Within ML-DFT-HSE06, Na₃Ca₂BiO₆ (103) (space group No. 70) (from the bulk band edges) is found to have a VBM depth below vacuum of 5.91 eV.
Sr₃MgAl₈SnAs₁₀ (100) (space group No. 2) (from the bulk band edges) was studied in ML-DFT-HSE06, where its VBM depth below vacuum equals 4.30 eV.
Within ML-DFT-HSE06, ordered Sn₀.₂₅Ge₀.₅Si₀.₂₅ (101) (space group No. 122) (from the bulk band edges) is found to have a VBM depth below vacuum of 4.52 eV.
yttrium chromite (110) (space group No. 11) (from the bulk band edges) was studied in ML-DFT-r2SCAN, where its VBM depth below vacuum equals 4.73 eV.
iron(III) antimonate (0001) (space group No. 157) (from the bulk band edges) was studied in ML-DFT-HSE06, where its VBM depth below vacuum equals 9.76 eV.
Within ML-DFT-r2SCAN, the (001) surface of KNaNdNbO5 (space group P4/nmm) (from the bulk band edges) (remark: 4f levels left out) is found to have a VBM depth below vacuum of 4.30 eV.
Within ML-r2SCAN+rVV10, the (100) surface of MgZn3S4 (space group I4/mmm) (from the bulk band edges) is found to have a VBM depth below vacuum of 5.37 eV.
Within ML-DFT-HSE06, Na₆PtSe₄ (10-10) (space group No. 186) (from the bulk band edges) is found to have a VBM depth below vacuum of 3.78 eV.
Within ML-DFT-r2SCAN, ScIn(BO₃)₂ (10-17) (space group No. 148) (from the bulk band edges) is found to have a VBM depth below vacuum of 7.62 eV.
The (011) surface of Sb2GeSe4 (space group Cccm) (from the bulk band edges) was studied in ML-r2SCAN+rVV10, where its VBM depth below vacuum equals 4.83 eV.
The (010) surface of Sn(VO)2(PO4)2 (space group Fdd2) (from the bulk band edges) was studied in ML-r2SCAN+U, where its VBM depth below vacuum equals 6.48 eV.
Within ML-DFT-HSE06, the (110) surface of NaNH2 (space group P21/m) (from the bulk band edges) is found to have a VBM depth below vacuum of 4.60 eV.
The (10-1) surface of TaVO5 (space group P21/c) (from the bulk band edges) was studied in ML-DFT-HSE06, where its VBM depth below vacuum equals 10.24 eV.
Within ML-DFT-HSE06, beryllium diphosphide (100) (space group No. 33) (from the bulk band edges) is found to have a VBM depth below vacuum of 5.50 eV.
V₂Te₂O₇Br₂ (010) (space group No. 2) (from the bulk band edges) was studied in ML-r2SCAN+U+rVV10, where its VBM depth below vacuum equals 6.51 eV.
Ra₆Lu₃Ta₂NbO₁₈ (101) (space group No. 2) (from the bulk band edges) was studied in ML-DFT-r2SCAN, where its VBM depth below vacuum equals 4.46 eV.
Within ML-DFT-HSE06, C₄H₃N₂O₃PZn (001) (space group No. 14) (from the bulk band edges) is found to have a VBM depth below vacuum of 7.78 eV.
Within ML-DFT-HSE06, cobalt chromite (001) (space group No. 12) (from the bulk band edges) is found to have a VBM depth below vacuum of 6.20 eV.
The (001) surface of ScOF (space group P4/nmm) (from the bulk band edges) was studied in ML-DFT-r2SCAN, where its VBM depth below vacuum equals 8.31 eV.
H₃₈C₂₈S₆O₅ (101) (space group No. 9) (from the bulk band edges) was studied in ML-DFT-HSE06, where its VBM depth below vacuum equals 5.60 eV.
The (001) facet of WO₃(NO)(NO₃) (space group No. 8) (from the bulk band edges) was studied in ML-DFT-r2SCAN, where its VBM depth below vacuum equals 7.94 eV.
The (113) surface of SmMn2O5 (space group Fmm2) (from the bulk band edges) was studied in ML-DFT-r2SCAN (remark: 4f levels left out), where its VBM depth below vacuum equals 5.69 eV.
Within ML-DFT-HSE06, Ag₂ZnGeS₄ (010) (space group No. 31) (from the bulk band edges) is found to have a VBM depth below vacuum of 5.99 eV.
Zn₂PtO₄ (100) (space group No. 55) (from the bulk band edges) was studied in ML-DFT-HSE06, where its VBM depth below vacuum equals 6.74 eV.
cadmium pyroarsenate (111) (space group No. 12) (from the bulk band edges) was studied in ML-r2SCAN+U, where its VBM depth below vacuum equals 7.53 eV.
CsTbTe₂ (0001) (space group No. 166) (from the bulk band edges) was studied in ML-r2SCAN+rVV10 (remark: 4f levels left out), where its VBM depth below vacuum equals 1.72 eV.
SrPbV₂O₈ (110) (space group No. 15) (from the bulk band edges) was studied in ML-r2SCAN+U+rVV10, where its VBM depth below vacuum equals 8.30 eV.
The (311) surface of TaAuSn (space group F-43m) (from the bulk band edges) was studied in ML-DFT-r2SCAN, where its VBM depth below vacuum equals 4.72 eV.
Within ML-DFT-HSE06, the (111) surface of Mg5BeO6 (space group C2/m) (from the bulk band edges) is found to have a VBM depth below vacuum of 6.10 eV.
Within ML-DFT-HSE06, BaSnI₆ (01-12) (space group No. 148) (from the bulk band edges) is found to have a VBM depth below vacuum of 6.77 eV.
strontium orthophosphate (20-25) (space group No. 166) (from the bulk band edges) was studied in ML-DFT-HSE06, where its VBM depth below vacuum equals 7.05 eV.
Within ML-DFT-HSE06, BaLaCuS₃ (100) (space group No. 63) (from the bulk band edges) is found to have a VBM depth below vacuum of 4.77 eV.